the Ru host with As solute at T = 800 K was studied in ML-r2SCAN, where its GB segregation free energy equals -0.93 eV.
Within ML-r2SCAN, Cd in Au at 650 K is found to have a GB segregation free energy of -0.23 eV.
the W host with Pd solute at T = 800 K was studied in ML-r2SCAN, where its GB segregation free energy equals -1.48 eV.
the Ti host with Ir solute at T = 450 K was studied in ML-r2SCAN, where its GB segregation free energy equals -0.54 eV.
the Ti host with Sr solute at T = 550 K was studied in ML-r2SCAN, where its GB segregation free energy equals -0.49 eV.
Within ML-r2SCAN, the Ti host with Ta solute at T = 750 K is found to have a GB segregation free energy of -0.21 eV.
Within ML-r2SCAN, the Al host with Ru solute at T = 550 K is found to have a GB segregation free energy of -0.48 eV.
Within ML-r2SCAN, the Mo host with P solute at T = 550 K is found to have a GB segregation free energy of -1.82 eV.
Rh in Cu at 550 K was studied in ML-r2SCAN, where its GB segregation free energy equals -0.13 eV.
Zn in W at 550 K was studied in ML-r2SCAN, where its GB segregation free energy equals -0.92 eV.
Within ML-r2SCAN, the Al host with In solute at T = 750 K is found to have a GB segregation free energy of -0.50 eV.
the Mo host with Re solute at T = 400 K was studied in ML-r2SCAN, where its GB segregation free energy equals -0.37 eV.
the Ru host with K solute at T = 800 K was studied in ML-r2SCAN, where its GB segregation free energy equals -1.70 eV.
Te in Cu at 550 K was studied in ML-r2SCAN, where its GB segregation free energy equals -0.95 eV.
Within ML-r2SCAN, Mg in Co at 600 K is found to have a GB segregation free energy of -0.53 eV.
Within ML-r2SCAN, the Pd host with H solute at T = 800 K is found to have a GB segregation free energy of -0.10 eV.
Within ML-r2SCAN, Cl in Pd at 500 K is found to have a GB segregation free energy of -0.89 eV.
the Al host with Re solute at T = 900 K was studied in ML-r2SCAN, where its GB segregation free energy equals -0.29 eV.
K in Ag at 700 K was studied in ML-r2SCAN, where its GB segregation free energy equals -0.80 eV.
the Mo host with I solute at T = 500 K was studied in ML-r2SCAN, where its GB segregation free energy equals -1.76 eV.
As in Ir at 500 K was studied in ML-r2SCAN, where its GB segregation free energy equals -1.15 eV.
Within ML-r2SCAN, the Al host with In solute at T = 850 K is found to have a GB segregation free energy of -0.49 eV.
the Ru host with Rh solute at T = 750 K was studied in ML-r2SCAN, where its GB segregation free energy equals -0.18 eV.
Within ML-r2SCAN, Te in Al at 750 K is found to have a GB segregation free energy of -1.07 eV.